Machine-learning estimates, not calculations

Within ML-predicted HSE06, a complex of Li in an interstitial position and substitutional W on the Ga site in cubic GaAs is found to have a binding energy of the complex for W_Ga^1- + Li_i^1+ ⇌ (W_Ga-Li_i)^0 (> 0 is attractive) of 0.57 eV. A complex of substitutional Re on the Si site and substitutional Be on the Zr site in ZrSiO4 (I41/amd, No. 141) was studied in ML-HSE06, where its binding energy of the complex for Be_Zr^2- + Re_Si^1- ⇌ (Be_Zr-Re_Si)^3- (> 0 is attractive) equals 0.12 eV. A complex of substitutional Zr on the Al site and substitutional C on the O site in theta-Al2O3 was studied in estimated HSE06 (remark: shallow levels aren't counted), where its transition level (5+/4+) above Ev equals 0.72 eV. A complex of K in an interstitial position and F in an interstitial position in zincblende SiGe (an ordered alloy) was studied in estimated HSE06 (remark: shallow levels aren't counted), where its transition level (2+/0) above Ev equals 0.07 eV. Pd diffusing interstitially in YF3 (Pnma, No. 62) (orthorhombic, 3+ charge state) was studied in ML-estimated r2SCAN, where its migration barrier equals 2.02 eV. A complex of substitutional Ca on the In site and substitutional C on the P site in ZB InP was studied in surrogate HSE06, where its binding energy of the complex for C_P^1- + Ca_In^1- + 3 h⁺ ⇌ (C_P-Ca_In)^1+ (> 0 is attractive) equals 0.17 eV. Cl on O's site next to Ti on Mg's site in MgO (Fm-3m) was studied in ML-predicted HSE06, where its binding energy of the complex for Cl_O^1+ + Ti_Mg^1+ ⇌ (Cl_O-Ti_Mg)^2+ (> 0 is attractive) equals -0.36 eV. A complex of Cr in an interstitial position and substitutional Ba on the Hf site in monoclinic HfO2 (P21/c, No. 14) was studied in estimated HSE06 (remark: shallow levels aren't counted), where its double donor level (2+/1+) above Ev equals 1.57 eV. A complex of substitutional Na on the Ga site and substitutional Fe on the Ga site in monoclinic Ga2O3 was studied in surrogate HSE06, where its binding energy of the complex for neutral defects (> 0 is attractive) equals 0.47 eV. V_O-mediated Se_O diffusion in TiO2 (I41/amd, No. 141) (anatase, 2+ charge state) was studied in estimated HSE06, where its migration barrier equals 2.2 eV. Within ML-HSE06, a complex of substitutional Mn on the Si site and substitutional C on the N site in beta-Si3N4 is found to have a binding energy of the complex for C_N^1- + Mn_Si^0 ⇌ (C_N-Mn_Si)^1- (> 0 is attractive) of 0.51 eV. Mo on Zn's site next to Si on Zn's site in wurtzite ZnO (P63mc) was studied in ML-predicted HSE06, where its binding energy of the complex for Mo_Zn^1+ + Si_Zn^2+ ⇌ (Mo_Zn-Si_Zn)^3+ (> 0 is attractive) equals -0.89 eV. A complex of substitutional Zr on the Sn site and substitutional N on the O site in rutile SnO2 was studied in ML-HSE06, where its binding energy of the complex for neutral defects (> 0 is attractive) equals -0.21 eV. A complex of Mn in an interstitial position and substitutional Cd on the Al site in wurtzite AlN (P63mc, No. 186) was studied in surrogate HSE06, where its binding energy of the complex for neutral defects (> 0 is attractive) equals 3.33 eV. A complex of substitutional Se on the N site and substitutional C on the N site in hexagonal BN was studied in ML-estimated HSE06, where its binding energy of the complex for EF = Ev + Eg/2 (> 0 is attractive) equals 1.25 eV. V_C-mediated Sc_C diffusion in SiC (P63mc, No. 186) (4H, 1+ charge state) was studied in surrogate HSE06, where its migration barrier equals 5.78 eV. V_O-mediated S_O diffusion in BeO (P63mc, No. 186) (wurtzite, neutral charge state) was studied in estimated HSE06, where its migration barrier equals 5.26 eV. Within ML-estimated HSE06, a complex of substitutional Mg on the Ga site and substitutional B on the Ga site in cubic GaP is found to have a binding energy of the complex for B_Ga^0 + Mg_Ga^1- ⇌ (B_Ga-Mg_Ga)^1- (> 0 is attractive) of 0.09 eV. Within ML-HSE06, a complex of substitutional Fe on the Si site and substitutional B on the Si site in alpha-quartz SiO2 (P3221, No. 154) (remark: shallow levels aren't counted) is found to have a donor level (1+/0) above Ev of 0.61 eV. V_Ta-mediated Ag_Ta diffusion in TaC (Fm-3m, No. 225) (rock-salt) was studied in surrogate r2SCAN, where its migration barrier equals 4.42 eV. A complex of Te on a lattice site and Ag on a lattice site in diamond cubic Si (Fd-3m, No. 227) was studied in ML-HSE06, where its binding energy of the complex for Ag_Si^1- + Te_Si^0 ⇌ (Ag_Si-Te_Si)^1- (> 0 is attractive) equals 2.16 eV. Within surrogate HSE06, Ti on B's site next to interstitial Li in cubic BAs (F-43m) is found to have a binding energy of the complex for p-type limit, EF = Ev (> 0 is attractive) of -0.14 eV. A complex of substitutional La on the Hf site and substitutional Ga on the Hf site in HfZrO4 (Pc, No. 7) (an ordered alloy) was studied in ML-HSE06, where its binding energy of the complex for Ga_Hf^0 + La_Hf^0 ⇌ (Ga_Hf-La_Hf)^0 (> 0 is attractive) equals 1.11 eV. A complex of H in an interstitial position and substitutional Si on the N site in wurtzite GaN (P63mc, No. 186) was studied in ML-estimated HSE06 (remark: shallow levels aren't counted), where its double donor level (2+/1+) above Ev equals 0.61 eV.